Machine-learning estimates, not calculations

the cadmium(0001)/α-MoB-structured tungsten monoboride (112) interface was studied in ML-r2SCAN+rVV10 (remark: this method has passed no lab check, and failed one on pairs that react), where its W_sep equals 1.74 J/m^2.